compound, space group, theory, result
Si2TeH38C16, P-4, "ML-r²SCAN, quasi-harmonic to first order", direction-averaged linear expansion coefficient αL(300 K) computed with the r2SCAN functional 29.1 ×10⁻⁶ K⁻¹
Y2CrTeIr2, Pmm2, ML-DFT-r2SCAN, mean linear CTE at 300 K 9.4 ×10⁻⁶ K⁻¹